Machine-learning estimates, not calculations

In2O3, Nb_In–V_In pair [-1], bixbyite by surrogate r2SCAN → migration barrier 3.18 eV
AlAs [F-43m], migration of interstitial Ga, zinc-blende, charge 0 by ML-HSE06 → migration barrier 1.31 eV
Al2O3 [C2/m], Cr on interstitial sites carrying total charge +1, θ-phase by ML-estimated HSE06 → hopping barrier for long-range diffusion 0.4 eV
GaAs [F-43m], vanadium migration by the interstitial mechanism, zinc-blende, charge +3 by ML-predicted r2SCAN meta-GGA → migration barrier 1.28 eV
TiC, substitutional Se on the C sublattice diffusing with a C vacancy, rock-salt by ML-predicted r2SCAN → kinetic barrier to long-range diffusion 4.7 eV
MgO [Fm-3m], interstitial Cl diffusion, rock-salt, charge -1 by surrogate r2SCAN → kinetic barrier to long-range diffusion 1.44 eV
GaN [P63mc], Ti on interstitial sites carrying total charge +4, wurtzite by ML-r2SCAN → energy barrier for diffusion (excluding formation) 1.72 eV
Y3Al5O12, +1 state of mobile interstitial In, garnet by ML-r2SCAN → rate-limiting migration barrier 0.68 eV
C [Fd-3m], vacancy-mediated Ag diffusion, diamond-cubic, on C's site, paired with a vacancy of C, charge -1 by ML-estimated r2SCAN → hopping barrier for long-range diffusion 9.41 eV
HfO2 [Pca21], W_i^0, polar orthorhombic by surrogate r2SCAN → migration barrier 2.18 eV
zinc-blende CdTe, Zr interstitial, q = +4 by ML-predicted r2SCAN → hopping barrier for long-range diffusion 1.42 eV
GaP, Y interstitial in charge state +3, zinc-blende by ML-r2SCAN → long-range migration barrier 1.69 eV
SnO [P4/nmm], Ti in interstitial configuration, q = 0, tetragonal by ML-r2SCAN → migration barrier 1.14 eV
NiSi [Pnma], Mg on Si moving with a neighbouring V_Si, orthorhombic by surrogate r2SCAN → activation energy for migration 1.96 eV
CaF2, -2 state of Ni_Ca–V_Ca pair, fluorite-type by estimated HSE06 → diffusion barrier 1.82 eV
rock-salt ZrN, Cr_N–V_N pair by ML-estimated r2SCAN → migration enthalpy 3.84 eV